Machine-learning estimates for real and hypothetical materials (not calculations)

We ran ML-r²SCAN+rVV10 on the Bi2In2As5 (0001) surface (P-3m1) and found that its WF is 4.90 eV.